Learned estimates of DFT results for possibly hypothetical materials

Within ML-r2SCAN meta-GGA, monoclinic B2 La4 N5 [C2/m, monoclinic] is found to have a v_F,rms of 4.78 ×10⁵ m/s.
orthorhombic Ag4 Hf1 Pd8 Sc16 Ta1 [Pmmm, orthorhombic] was studied in ML-r2SCAN meta-GGA, where its v_F,rms equals 2.91 ×10⁵ m/s.
Within ML-r2SCAN meta-GGA, rhombohedral Ca7 Zn1 [R3, rhombohedral] is found to have a v_F,rms of 3.38 ×10⁵ m/s.
Li3Y2SiAg3Pd2 [Amm2] was studied in ML-r2SCAN meta-GGA, where its v_F,rms equals 5.09 ×10⁵ m/s.
tetragonal Ge3 Yb5 [I-4, tetragonal] was studied in ML-r2SCAN meta-GGA, where its v_F,rms equals 0.85 ×10⁵ m/s.
Within ML-r2SCAN+rVV10, WPd2Te3 [P21/m] is found to have a v_F,rms of 3.30 ×10⁵ m/s.
rhombohedral Al15 Ca6 Ga9 Sn3 Ti1 [R-3m, rhombohedral] was studied in ML-r2SCAN meta-GGA, where its v_F,rms equals 5.59 ×10⁵ m/s.
Within ML-r2SCAN meta-GGA, rhombohedral Al9 Cu3 Hf3 Ni18 Sc1 Zr9 [R-3m, rhombohedral] is found to have a v_F,rms of 2.37 ×10⁵ m/s.
Within ML-r2SCAN meta-GGA, Ti4ZnZr11 [P4mm] is found to have a v_F,rms of 2.24 ×10⁵ m/s.
CrMn3Co12 [P4/mmm] was studied in ML-r2SCAN meta-GGA, where its v_F,rms equals 3.15 ×10⁵ m/s.
Within ML-r2SCAN meta-GGA, Zr4MnRh5 [P4/mmm] is found to have a v_F,rms of 4.56 ×10⁵ m/s.
Within ML-r2SCAN meta-GGA, tetragonal In1 Ir1 Zr2 [P4/mmm, tetragonal] is found to have a v_F,rms of 3.92 ×10⁵ m/s.
Within ML-r2SCAN meta-GGA, TaRuZn2 [I4/mmm] is found to have a v_F,rms of 5.94 ×10⁵ m/s.
Within ML-r2SCAN meta-GGA, orthorhombic Ag2 Ca5 Cu1 [Pbam, orthorhombic] is found to have a v_F,rms of 4.38 ×10⁵ m/s.
Within ML-r2SCAN meta-GGA, Hf3GaAl12 [P4/mmm] is found to have a v_F,rms of 6.89 ×10⁵ m/s.
Within ML-r2SCAN meta-GGA, CaSeSi [Imm2] is found to have a v_F,rms of 6.20 ×10⁵ m/s.
Within ML-r2SCAN meta-GGA, orthorhombic Fe3 Ru5 [Ibam, orthorhombic] is found to have a v_F,rms of 2.37 ×10⁵ m/s.
cubic Ir1 Lu1 Na2 O6 [Fm-3m, cubic] was studied in ML-r2SCAN meta-GGA, where its v_F,rms equals 2.30 ×10⁵ m/s.
Within ML-r2SCAN meta-GGA, monoclinic Ni1 Sb2 Ta8 [C2/m, monoclinic] is found to have a v_F,rms of 2.37 ×10⁵ m/s.
Within ML-r2SCAN meta-GGA, tetragonal Co3 Fe6 Hf2 Ir1 [P4/mmm, tetragonal] is found to have a v_F,rms of 3.46 ×10⁵ m/s.
Within ML-r2SCAN meta-GGA, monoclinic In1 Si3 Sr2 Zn2 [Pm, monoclinic] is found to have a v_F,rms of 6.74 ×10⁵ m/s.
tetragonal Ir1 Mo2 Rh9 [P4/mmm, tetragonal] was studied in ML-r2SCAN meta-GGA, where its v_F,rms equals 4.48 ×10⁵ m/s.
Within ML-r2SCAN meta-GGA, orthorhombic Bi2 Te1 Zr3 [Cmcm, orthorhombic] is found to have a v_F,rms of 2.99 ×10⁵ m/s.
trigonal Ag8 Pd20 Sr15 Zn12 [P3, trigonal] was studied in ML-r2SCAN meta-GGA, where its v_F,rms equals 4.91 ×10⁵ m/s.